* Na4Li2Ta12O33 in P-1: ML-r²SCANh electronic permittivity 4.16
* BaAl(CO₃)F₂ in P6₃/m, fluorine antisite on the oxygen site, growth conditions giving the lowest defect formation energy: ML-r²SCAN with HSE06 band edges (remark: further charges may be stable) formation energy with Fermi level in mid gap 2.62 eV